Zn7O6S (space group C2); ML-r2SCAN shifted to the HSE06 gap; refractive index n (λ → ∞) 2.0
Zn3Ge5Re4O6N10 (space group R3m); ML-r2SCAN shifted to the HSE06 gap; refractive index n (λ → ∞) 2.6
Bi2Li2Rb2S6 (space group C2/m); ML-r2SCAN+rVV10 shifted to the HSE06 gap; refractive index n (λ → ∞) 2.5
KIF6 (space group R-3); ML-r2SCAN shifted to the HSE06 gap; refractive index n (λ → ∞) 1.6
HgAgI2 (space group P-1); ML-r2SCAN+rVV10 shifted to the HSE06 gap; refractive index n (λ → ∞) 2.4
V3Mg2CuO8 (space group R3m); ML-r2SCAN+U shifted to the HSE06 gap; refractive index n (λ → ∞) 2.5
IrS2Tl (space group R3m); ML-r2SCAN+rVV10 shifted to the HSE06 gap; refractive index n (λ → ∞) 3.5
C6H8Cl2F3N3 (space group Cmcm); ML-r2SCAN+rVV10 shifted to the HSE06 gap; refractive index n (λ → ∞) 1.7
CrTiSr3F11 (space group P21/c); ML-r2SCAN+U shifted to the HSE06 gap; refractive index n (λ → ∞) 1.51
BaCaMn3ZnO8 (space group Cc); ML-r2SCAN+U shifted to the HSE06 gap; refractive index n (λ → ∞) 2.3
HgRb2I2F2 (space group C2/m); ML-r2SCAN+rVV10 shifted to the HSE06 gap; refractive index n (λ → ∞) 1.9
Be21Zn8Hg3Se32 (space group R3m); ML-r2SCAN+rVV10 shifted to the HSE06 gap; refractive index n (λ → ∞) 2.5
NaHTc2O8 (space group C2/c); ML-r2SCAN shifted to the HSE06 gap; refractive index n (λ → ∞) 2.0
ScBr2ClF2 (space group R3m); ML-r2SCAN+rVV10 shifted to the HSE06 gap; refractive index n (λ → ∞) 1.9
IrCoScO6 (space group P-31c); ML-r2SCAN shifted to the HSE06 gap; refractive index n (λ → ∞) 3.3
PbCa2Se3 (space group Immm); ML-r2SCAN+rVV10 shifted to the HSE06 gap; refractive index n (λ → ∞) 2.7